The following values are all machine-learning estimates of the named functional's results, rather than calculations or measurements. Some random noise has been added.

Going by estimated r2SCAN, the segregation energy (energy change on moving the dopant from inside the semiconductor to its most stable interface site) for interstitial Al at the interface that Si(001) forms with Cr3Ga (relaxed from COD 1524415) (remark: an idealized interface) should be -2.3 eV.
Our estimated r2SCAN+rVV10 estimate of the relaxed work of separation (impurity left on the energetically preferred surface) for TiSi(001) (FeB structure) coated with In(101), with 1.33 ML of Mn at the boundary (remark: this method has passed no lab check, and failed one on pairs that react) is about 3.0 J/m².
For the nearest-neighbour pair of Bi on the C sublattice and vanadium on the Si sublattice in SiC (P63mc), the estimated HSE06 complex binding energy (sum of the two neutral formation energies minus that of the neutral pair) is 1.49 eV.
The entry for one Au atom in an interstitial position at the interface between ZrGe (FeB type) and SiGe(001) (remark: an idealized interface) records the estimated r2SCAN energy of segregation (dopant at the optimal interface site minus dopant in the semiconductor) as -3.1 eV.
If estimated r2SCAN is used for one Ga atom in place of a host Si atom at the interface of Mo2C on SiGe(001) (remark: an idealized interface), the resulting bulk-to-interface transfer energy (dopant energy at the best interface site minus that in the semiconductor) is -0.62 eV.
This section concerns a single Ag interstitial and one Be atom in place of a host Hf atom side by side in polar orthorhombic HfO2, whose defect-pair binding energy (all species neutral, positive for attraction) in estimated HSE06 is 7.1 eV.
For the first-neighbour pair formed by P occupying one Si site and Ni at a site normally held by Si in silicon (remark: all defects neutral), estimated HSE06 gives the defect-defect binding energy as 1.5 eV.
The value we adopt for the estimated HSE06 binding energy of an extra C atom between lattice sites next to the Cr-on-Si substitution in SiGe (F-43m) (remark: all defects neutral) is 2.29 eV.
With estimated HSE06, the binding energy (energy released when two neutral defects form a neutral pair) for the H_Se substitutional defect paired with a single Pt adatom at nearest-neighbour distance in monolayer WSe2 is 3.43 eV.
This section concerns a defect pair in silicon with an interstitial Zn atom next to the Pt_i defect (remark: all defects neutral), whose pair binding energy in estimated HSE06 is about 1.0 eV.
Going by estimated r2SCAN, the segregation energy (energy change on moving the dopant from inside the semiconductor to its most stable interface site) for interstitial C at the interface between amorphous Al0.6Nd0.4O1.5 and Si(001) (remark: an idealized interface; a learned potential made the glass) should be -2.2 eV.
With exchange and correlation described by estimated HSE06, the binding energy for F occupying one Sb site and the Ta interstitial on neighbouring sites in GaSb (remark: all defects neutral) is 2.4 eV.
